Estimated by a model fitted to DFT

According to surrogate HSE06, interstitial Co [+3] in La2O3 [P-3m1] (hexagonal) has a migration energy of 1.34 eV.
According to estimated r2SCAN, the -1 state of interstitially diffusing Bi in bulk 2H-WS2 has an energy barrier for diffusion (excluding formation) of 1.26 eV.